The numbers that follow are not calculations or measurements: all are machine-learned estimates of what the specified method would give. Some random noise has been added.

The ML-HSE06 functional places the interstitial trapping energy (energy before capture minus energy after, neutral charge states throughout) for an interstitial vanadium atom added to a complex of one vacancy and four P on adjoining lattice sites in Si at 2.2 eV.
For SiGe (F-43m) with Se substituting for Si sitting right next to substitutional Fe on the Ge site, the ML-HSE06 neutral complex binding energy is 1.96 eV.
In ML-HSE06, the pair stabilization energy (energy saved by combining two neutral defects into a neutral complex) associated with silicon containing the Ga-on-Si substitution and a substitutional Ni atom as nearest neighbours is about 0.5 eV.
Method: ML-HSE06; property: incremental binding energy (separate cluster and interstitial minus the combined complex, all neutral); structure: the complex formed when the Ru_i defect joins the vacancy-centred As3V cluster in germanium; value: 2.9 eV.
Within the ML-HSE06 approximation, the interstitial trapping energy for the defect in Si (Fd-3m) made by adding the Al interstitial to the dopant-decorated vacancy Al4V (remark: all defects neutral) takes the value about 1.99 eV.
Using ML-HSE06, we find that the pair binding energy (neutral charge states, negative if unbound) for a defect pair in SiGe, ordered as zinc blende (the real alloy is random) with an interstitial vanadium atom next to an extra Mn atom between lattice sites is about 1.7 eV.
With exchange and correlation described by ML-HSE06, the neutral-state binding energy for the 1NN complex of Mn on a host lattice site with interstitial Ta in germanium is 2.7 eV.
When Se on the Si sublattice adjacent to one Ni atom in place of a host Si atom in SiGe (F-43m) is treated with ML-HSE06, the binding energy (cost of moving the two defects far apart, all species neutral) is 1.27 eV.
ML-HSE06 predicts the binding energy (cost of moving the two defects far apart, all species neutral) for Ag substituting for Ge as a nearest neighbour of In occupying one Si site in SiGe, ordered as zinc blende (the real alloy is random) to be 0.93 eV.
Based on ML-HSE06, the pair dissociation energy (energy needed to split the neutral pair into isolated neutral defects) for Sc at a site normally held by Si with one Hf atom in an interstitial position as its nearest neighbour in Si (Fd-3m) is estimated at 2.5 eV.
Our ML-HSE06 estimate of the binding energy for a complex of one Cl atom in an interstitial position and substitutional Sc at nearest-neighbour separation in silicon (remark: all defects neutral) is 2.1 eV.
In ML-HSE06, the incremental interstitial binding energy associated with Si containing interstitial Pt attached to the dopant-decorated vacancy S3V (remark: all defects neutral) is about 1.74 eV.
For the first-neighbour pair formed by interstitial Na and an interstitial Zn atom in SiGe, ordered as zinc blende (the real alloy is random), the ML-HSE06 pair binding energy (energy of the isolated neutral defects minus that of the neutral pair) is 0.8 eV.
The short answer is that the ML-HSE06 pair stabilization energy (energy saved by combining two neutral defects into a neutral complex) for Mn on the Ge sublattice next to substitutional Cr on the Si site in SiGe, ordered as zinc blende (the real alloy is random) is about 2.0 eV.
Method: ML-HSE06; property: binding energy (energy released when two neutral defects form a neutral pair); structure: the Hf interstitial paired with the Co_i defect at nearest-neighbour distance in SiGe, ordered as zinc blende (the real alloy is random); value: 1.6 eV.
Applied to the nearest-neighbour configuration of Pd occupying one Ge site and substitutional La on the Si site in SiGe, ordered as zinc blende (the real alloy is random), ML-HSE06 gives the pair binding energy (energy of the isolated neutral defects minus that of the neutral pair) as 1.96 eV.
Going by ML-HSE06, the complex binding energy (sum of the two neutral formation energies minus that of the neutral pair) for a substitutional Pd atom and the Zn_i defect in adjacent positions in the silicon lattice should be 1.9 eV.
The ML-HSE06 result for the defect-defect binding energy of a single W atom replacing Ge directly beside the Ni_Ge substitutional defect in Ge (remark: all defects neutral) is about 0.5 eV.
